Estimates from a network trained on simulations for materials that may not exist.

amorphous SmLaO3 on InGaAs2 by ML-r2SCAN with hybrid band edges (remark: a learned potential made the glass; this method failed a lab check; 4f levels left out) => electron barrier 2.57 eV
a-Si0.8Ga0.2O1.63N0.18 on 4H-SiC by ML-r2SCAN with hybrid band edges (remark: a learned potential made the glass; this method failed a lab check) => electron barrier 1.83 eV
a-Y0.5Si0.5N1.17 on GaN by ML-r2SCAN with hybrid band edges (remark: a learned potential made the glass; this method failed a lab check) => electron barrier 1.02 eV
a-BeS0.61N0.26 on InAlAs2 by ML-r2SCAN with hybrid band edges (remark: a learned potential made the glass; this method failed a lab check) => electron barrier 1.74 eV
a-ZrO2 on InAlAs2 by ML-r2SCAN with hybrid band edges (remark: a learned potential made the glass; this method failed a lab check) => electron barrier 1.28 eV
a-Si0.9La0.1O1.95 on GaN by ML-r2SCAN with hybrid band edges (remark: a learned potential made the glass; this method failed a lab check) => electron barrier 3.86 eV
a-Y0.9Be0.1O1.45 on 4H-SiC by ML-r2SCAN with hybrid band edges (remark: a learned potential made the glass; this method failed a lab check) => electron barrier 0.06 eV
a-Y0.7Nd0.3O1.5 on 4H-SiC by ML-r2SCAN with hybrid band edges (remark: a learned potential made the glass; this method failed a lab check; 4f levels left out) => electron barrier -0.15 eV